Output of a DFT surrogate for known or invented materials (not simulated directly):

Rb2ZnSiTe4 (C2/c) was studied in ML-DFT-HSE06, where its estimated band gap equals 1.84 eV.
amorphous P0.75Mg0.25Ox was studied in ML-r2SCAN+rVV10 (remark: a learned potential made the glass), where its formation energy equals -2.50 eV/atom.
CaYAg2Ga4 (Amm2) was studied in ML-DFT-r2SCAN, where its formation energy equals -0.48 eV/atom.
beta-LiIO3 (temperature: 300 K) was studied in ML-DFT-r2SCAN, where its isotopically pure lattice thermal conductivity equals 1.71 W/(m K).
Within ML-r2SCAN with HSE06 band edges, a sodium-for-hafnium substitution in Sr3HfZrTe4O3 (No. 65) (in the growth limit that most favours this defect) (remark: further charges may be stable) is found to have a formation energy with Fermi level in mid gap of 1.12 eV.
Si0.53125Ge0.46875/Al0.5625Ga0.4375As on Si(001) was studied in ML-HSE06+SOC (remark: this method failed a lab check), where its electron barrier from the first layer into the second equals 0.20 eV.
A neutral oxygen vacancy in SrLu2H4O2 (No. 164) (O-rich) was studied in ML-DFT-r2SCAN, where its formation energy equals 6.42 eV.
Fr2GdAl3GeCl16 (P3112) was studied in ML-r2SCAN+rVV10, where its formation energy equals -1.99 eV/atom.